Estimated by a model fitted to DFT

| Compound | Space group | System | Theory | Result |
|---|---|---|---|---|
| InGaZnO4 | P2/m | F on O's site next to Ge on Ga's site, an ordered alloy | surrogate HSE06 | binding energy of the complex (positive if bound) for neutral defects -0.6 eV |
| antiferrodistortive strontium titanate | - | defect pair of substitutional Re on the Ti site and substitutional W on the Ti site | surrogate HSE06 | binding energy of the complex (positive if bound) for (Re(Ti)-W(Ti))^0 formed from Re(Ti)^0 + W(Ti)^0 0.06 eV |